Surrogate-model predictions

{"formula": "diamond cubic Si", "sg": "Fd-3m", "case": "N on Si's site next to interstitial Mn", "xc": "ML-estimated HSE06", "complex binding energy for total charge 0 [eV]": 2.25}
{"formula": "beta-Si3N4", "sg": "P63/m", "case": "nearest-neighbour configuration of Te on the N sublattice and one Hf atom in place of a host Si atom", "xc": "surrogate HSE06", "defect-pair binding energy for Hf_Si(-1) + Te_N(+1) → Hf_Si–Te_N(0) [eV]": 1.41}
{"formula": "zinc-blende AlAs", "case": "Ge_int(+2)", "xc": "ML-r2SCAN", "hopping barrier for long-range diffusion [eV]": 1.41}
{"formula": "4H-SiC", "case": "Si interstitial next to a single In atom replacing C", "xc": "estimated HSE06", "complex binding energy, In_C(-1) + Si_i(+2) → In_C–Si_i(+1) [eV]": 1.99}
{"formula": "Ge", "sg": "Fd-3m", "case": "+2 state of interstitially diffusing Pd, diamond-cubic", "xc": "ML-estimated r2SCAN", "migration barrier [eV]": 0.48}
{"formula": "2H-AlN", "case": "first-neighbour pair formed by the Co interstitial and Fe occupying one Al site", "xc": "ML-HSE06", "binding energy for E_F pinned at mid-gap [eV]": 0.67}
{"formula": "bixbyite In2O3", "sg": "Ia-3", "case": "first-neighbour pair formed by S substituting for O and Se occupying one O site", "xc": "ML-predicted HSE06", "binding energy (attraction positive) for S_O(+2) + Se_O(+2) → S_O–Se_O(+4) [eV]": -0.22}
{"formula": "zinc-blende GaP", "case": "single Fe atom replacing Ga next to interstitial N", "xc": "estimated HSE06", "complex binding energy, Fe_Ga(0) + N_i(+1) → Fe_Ga–N_i(+1) [eV]": 0.48}
{"formula": "beta-Ga2O3", "sg": "C2/m", "case": "complex of substitutional Te on the O site and As substituting for Ga at nearest-neighbour separation", "xc": "ML-predicted HSE06", "binding energy (positive if they attract) (As_Ga(+2) + Te_O(0) → As_Ga–Te_O(+2)) [eV]": 0.41}
{"formula": "rutile GeO2", "case": "interstitially diffusing C carrying total charge -2", "xc": "ML-predicted r2SCAN", "migration enthalpy [eV]": 1.6}
{"formula": "rutile SnO2", "sg": "P42/mnm", "case": "nearest-neighbor pair of an In atom occupying a Sn site and a Ca atom occupying a Sn site", "xc": "surrogate HSE06", "remark": "shallow levels aren't counted", "ε(+1/0) measured down from the conduction band edge [eV]": 2.47}
{"formula": "anatase TiO2", "case": "Mg on Ti's site next to interstitial Be", "xc": "ML-estimated HSE06", "remark": "shallow levels aren't counted", "+2/0 ionization level above the VBM [eV]": 0.93}
{"formula": "Hf0.5Zr0.5O2 in hafnia's polar orthorhombic form, with Hf and Zr in alternate (001) planes", "case": "Fe interstitial in the 0 charge state", "xc": "surrogate r2SCAN", "rate-limiting migration barrier [eV]": 1.52}
{"formula": "zinc-blende GaSb", "case": "S on the Sb site paired with a H_i interstitial", "xc": "ML-HSE06", "neutral complex dissociation energy [eV]": 1.69}
{"formula": "zinc-blende InP", "case": "1NN complex of the F-on-P substitution with one Sn atom in place of a host In atom", "xc": "surrogate HSE06", "remark": "shallow levels aren't counted", "E(+3/+1) − E_VBM [eV]": 0.27}
{"formula": "monoclinic HfO2", "case": "nearest-neighbor pair of P in place of one O atom and a Mg atom occupying a Hf site", "xc": "estimated HSE06", "binding energy (positive if they attract) (between neutral defects) [eV]": 4.32}